Crystal	Space group	Method	Result
As3CoMn3	Pnma	ML-r2SCAN, quasi-harmonic to first order	mean linear thermal expansion coefficient at 300 K from r2SCAN 17.3 ppm/K
Mn3NSb	P-4m2	ML-DFT (r2SCAN)	shear modulus μ 42.1 GPa